La4Co3Al16 [P4/mmm] was studied in ML-r2SCAN meta-GGA, where its reflectance (dip in reflectance) equals 53.1 %.
Ca3Hf5Mg2Sn5 [Pm] was studied in ML-r2SCAN meta-GGA, where its reflectance (dip in reflectance) equals 43.7 %.
ScPdIn [P3m1] was studied in ML-r2SCAN meta-GGA, where its reflectance (dip in reflectance) equals 41.5 %.
YPd2Ga3 [Cmmm] was studied in ML-r2SCAN meta-GGA, where its reflectance (dip in reflectance) equals 42.4 %.
CaNiZn2 [P4/m] was studied in ML-r2SCAN meta-GGA, where its reflectance (dip in reflectance) equals 52.9 %.
Within ML-r2SCAN meta-GGA, PtSc [Pmmn] is found to have a reflectance (dip in reflectance) of 33.3 %.
La2TiRh3P4 [P-4m2] was studied in ML-r2SCAN meta-GGA, where its reflectance (dip in reflectance) equals 42.8 %.
Zn4ScBa5 [P4/mmm] was studied in ML-r2SCAN meta-GGA, where its reflectance (dip in reflectance) equals 51.7 %.
Within ML-r2SCAN meta-GGA, Rb3Cd4 [Cmcm] is found to have a reflectance (dip in reflectance) of 44.9 %.
Mn5ZrRu6 [Immm] was studied in ML-r2SCAN meta-GGA, where its reflectance (dip in reflectance) equals 53.5 %.
Sr4Au3Al [Pmm2] was studied in ML-r2SCAN meta-GGA, where its reflectance (dip in reflectance) equals 32.1 %.
Within ML-r2SCAN meta-GGA, Ti4Fe3Sc [P4/mmm] is found to have a reflectance (dip in reflectance) of 49.8 %.